Estimated by a model fitted to DFT

{"compound": "Ru(0001) on LaB6(111) (calcium hexaboride structure)", "method": "estimated r2SCAN+rVV10", "remark": "this method has passed no lab check, and failed one on pairs that react", "separation work [J/m²]": 3.16}
{"compound": "Cu3Au(111) on magnesium fluoride (110) (rutile type)", "method": "estimated r2SCAN+rVV10", "remark": "this method failed a lab check: a work of adhesion's change between two substrates", "separation work [J/m²]": 0.53}
{"compound": "trigonal ditantalum nitride (11-2-1) grown on tetragonal pentatungsten trisilicide (101)", "method": "estimated r2SCAN+rVV10", "ideal work of separation (W_sep) [J/m²]": 4.72}
{"compound": "rhombohedral arsenic(0001) grown on cubic scandium monoselenide (100)", "method": "estimated r2SCAN+rVV10", "ideal work of separation (W_sep) [J/m²]": 0.61}
{"compound": "cubic PdCu3(110) grown on cubic lanthanum aluminate (110)", "method": "estimated r2SCAN+rVV10", "remark": "this method failed a lab check: work of separation", "ideal work of separation (W_sep) [J/m²]": 1.59}
{"compound": "C2/c BiO2(100) on Pnma BeAl2O4(101)", "method": "estimated r2SCAN+rVV10", "ideal work of separation (W_sep) [J/m²]": 1.14}
{"compound": "rhombohedral PdCoO2(0001) grown on cubic NbIr3(110)", "method": "estimated r2SCAN+rVV10", "ideal work of separation (W_sep) [J/m²]": 4.93}
{"compound": "cubic ScRh3(111) grown on cubic lithium bromide (110)", "method": "estimated r2SCAN+rVV10", "remark": "this method failed a lab check: work of separation", "ideal work of separation (W_sep) [J/m²]": 0.79}
{"compound": "P42/mnm CoGa3(111) on Pnma LaAsTe(001)", "method": "estimated r2SCAN+rVV10", "remark": "this method failed a lab check: work of separation", "ideal work of separation (W_sep) [J/m²]": 1.34}
{"compound": "antimony(0001) on rhodium silicide (110) (FeSi type)", "method": "estimated r2SCAN+rVV10", "remark": "this method has passed no lab check, and failed one on pairs that react", "separation work [J/m²]": 0.93}
{"compound": "P6/mmm LaGa2(0001) on Fm-3m Rh(110)", "method": "estimated r2SCAN+rVV10", "ideal work of separation (W_sep) [J/m²]": 4.04}
{"compound": "Pnma Sr2Sn(100) on R-3m LiCoO2(0001)", "method": "estimated r2SCAN+rVV10", "ideal work of separation (W_sep) [J/m²]": 1.74}
{"compound": "cubic MgPd(100) grown on cubic TmTl(111)", "method": "estimated r2SCAN+rVV10", "ideal work of separation (W_sep) [J/m²]": 2.75}
{"compound": "tetragonal NbPd3(001) grown on orthorhombic zirconium digermanide (010)", "method": "estimated r2SCAN+rVV10", "ideal work of separation (W_sep) [J/m²]": 4.73}
{"compound": "cubic tantalum(110) grown on tetragonal zinc silicon arsenide (110)", "method": "estimated r2SCAN+rVV10", "remark": "this method failed a lab check: work of separation", "ideal work of separation (W_sep) [J/m²]": 2.85}
{"compound": "Pm-3n Nb3Te(111) on R-3m YOF(0001)", "method": "estimated r2SCAN+rVV10", "remark": "this method failed a lab check: work of separation", "ideal work of separation (W_sep) [J/m²]": 0.99}
{"compound": "Fm-3m Pt(100) on I41/amd YSi2(101)", "method": "estimated r2SCAN+rVV10", "ideal work of separation (W_sep) [J/m²]": 4.83}
{"compound": "orthorhombic SRO(100) grown on orthorhombic Ta3S2(010)", "method": "estimated r2SCAN+rVV10", "ideal work of separation (W_sep) [J/m²]": 1.73}
{"compound": "tetragonal molybdenum disilicide (001) grown on orthorhombic Ag2BaSnS4(001)", "method": "estimated r2SCAN+rVV10", "remark": "this method failed a lab check: work of separation", "ideal work of separation (W_sep) [J/m²]": 1.16}
{"compound": "P21/m MoTe2(001) on R-3 MgTiO3(01-12)", "method": "estimated r2SCAN+rVV10", "remark": "this method failed a lab check: work of separation", "ideal work of separation (W_sep) [J/m²]": 0.34}
{"compound": "hexagonal scandium diboride (10-11) grown on cubic MgPd(110)", "method": "estimated r2SCAN+rVV10", "ideal work of separation (W_sep) [J/m²]": 2.65}
{"compound": "Pnnm In4Te3(010) on F-43m GaSb(110)", "method": "estimated r2SCAN+rVV10", "ideal work of separation (W_sep) [J/m²]": 0.47}
{"compound": "hexagonal yttrium disilicide (10-10) grown on cubic magnesium aluminate (110)", "method": "estimated r2SCAN+rVV10", "remark": "this method failed a lab check: work of separation", "ideal work of separation (W_sep) [J/m²]": 0.96}
{"compound": "orthorhombic vanadium monoboride (010) grown on tetragonal thorium oxysulfide (001)", "method": "estimated r2SCAN+rVV10", "remark": "this method failed a lab check: work of separation", "ideal work of separation (W_sep) [J/m²]": 1.98}
{"compound": "cubic VRh3(100) grown on cubic SrTl(100)", "method": "estimated r2SCAN+rVV10", "ideal work of separation (W_sep) [J/m²]": 2.95}
{"compound": "trigonal MgAl2C2(0001) grown on cubic potassium hexachloroplatinate (111)", "method": "estimated r2SCAN+rVV10", "ideal work of separation (W_sep) [J/m²]": 0.91}
{"compound": "cubic niobium carbide (100) grown on orthorhombic zirconium digermanide (010)", "method": "estimated r2SCAN+rVV10", "ideal work of separation (W_sep) [J/m²]": 2.04}
{"compound": "rhombohedral RbHoS2(10-14) grown on orthorhombic disilicon dinitride oxide (100)", "method": "estimated r2SCAN+rVV10", "ideal work of separation (W_sep) [J/m²]": 1.32}
{"compound": "Fm-3m Ca(100) on F-43m ZnSe(100)", "method": "estimated r2SCAN+rVV10", "remark": "this method failed a lab check: work of separation", "ideal work of separation (W_sep) [J/m²]": 2.52}
{"compound": "monoclinic hafnium trisulfide (001) grown on monoclinic tin niobate (100)", "method": "estimated r2SCAN+rVV10", "ideal work of separation (W_sep) [J/m²]": 0.2}
{"compound": "cubic trinickel silicide (110) grown on cubic LaCd(110)", "method": "estimated r2SCAN+rVV10", "ideal work of separation (W_sep) [J/m²]": 3.52}
{"compound": "hexagonal carbon(0001) grown on orthorhombic iridium monosilicide (101)", "method": "estimated r2SCAN+rVV10", "ideal work of separation (W_sep) [J/m²]": 0.36}